- TaOsSe4 in bilayer form: ML-r2SCAN+rVV10 (remark: this method failed a lab check) separation work 0.356 J m⁻²
- YH3 (20-21) [#194], from the bulk band edges: ML-r2SCAN ionization potential 4.01 eV
- Ca3ScGa4Ni3Pd [I4mm]: ML-HSE06 estimated band gap Eg 0.00 eV
- Sr6Cu2N [P21/c]: ML-r2SCAN heat of formation -0.20 eV per atom
- ordered In1.5Ga0.5O3 [#148], H_i defect: an ML model of the study of a defect (r2SCAN, against HSE06's band edges, with one trapped carrier's self-interaction removed) (remark: further charges may be stable) defect formation energy at mid-gap under the most favorable growth conditions -0.27 eV
- AgLa3S5 [C2/m], (010) surface, from the bulk band edges: ML-r2SCAN ionization potential 4.78 eV
- SrNiC2 [#76], C_i defect: ML-r2SCAN with HSE06 band edges (remark: further charges may be stable) (+1/0) thermodynamic transition level above the valence band edge 0.51 eV
- Cu2CdSnS4(001) with a Nb(100) overlayer: ML-r2SCAN+rVV10 (remark: this method failed a lab check) interface separation energy 3.64 J m⁻²